Q: What does ML-r2SCAN with hybrid band edges give for the ML MoTe$_2$–a-La$_2$Si$_2$O$_7$ interface (remark: a learned potential made the glass; this method failed a lab check)?
A: The conduction band lineup (La$_2$Si$_2$O$_7$ measured from MoTe$_2$) is 2.73 eV.

Q: What does ML-r²SCAN give for BaCu$_2$La$_2$O$_{10}$PtSr$_2$ (No. 8)?
A: The bulk modulus is 118 GPa.